Neural-network predictions (not calculations).

ML-r²SCAN predicts that Ba4Sr6Sn5Te8Se12 (P1) (remark: without LO-TO splitting) has a highest Γ-point phonon frequency of 242 cm-1.
ML-r²SCAN predicts that MgScB3O7 (P-4) (remark: without LO-TO splitting) has a highest Γ-point phonon frequency of 1129 cm-1.